crystal, symmetry, method, remark, estimated band gap [eV]
Bi2GaAgSe6, C2, ML-r²SCAN+D4, -, 0.43
MnSn2O4, P42/mbc, ML-r²SCAN+U, -, 1.10
CsBa2NaGe2Si2, P1, ML-r2SCAN meta-GGA, -, 0.65
SnGeSeS, Pmn21, ML-r2SCAN meta-GGA, -, 1.10
Al3Na2K5Te4Se3S, P1, ML-r²SCAN+rVV10, -, 2.95
BaSrMo2O6, I4/mmm, ML-r²SCAN+U, -, 0.22
Mn3Zr3CoIn2, P-62m, ML-DFT (PBEsol), -, 0.00
ErCa3H8, P-6, ML-r2SCAN meta-GGA, 4f levels left out, 0.00
Nb3CuO6, P6322, ML-TASK, -, 0.18
OsLi3O4, P1, ML-r2SCAN meta-GGA, -, 1.18
RbK2Sc9Te12, P-62m, ML-r²SCAN+rVV10, -, 0.00
Mg4PtAg3, P4/mmm, ML-r2SCAN meta-GGA, -, 0.00